Surrogate-model predictions

ML-HSE06 run on monoclinic HfO2 [P21/c], phosphorus substituting for oxygen next to a V_O vacancy finished: binding energy associated with P_O(-1) + v_O(+1) → P_O–v_O(0) = 1 eV
ML-predicted HSE06 run on silicon, single Si interstitial and F substituting for Si side by side finished: energy lowering upon pairing, F_Si(-1) + Si_i(0) → F_Si–Si_i(-1) = 4.32 eV
surrogate HSE06 run on 4H-carborundum, zirconium substitutional on carbon complexed with a vanadium substitutional on silicon (remark: shallow levels aren't counted) finished: E(+2/+1) - E_VBM = 0.7 eV
surrogate HSE06 run on α-Al2O3, La at a site normally held by Al adjacent to Ga on the Al sublattice finished: reaction energy gain for Ga_Al(0) + La_Al(0) → Ga_Al–La_Al(0) = 0.1 eV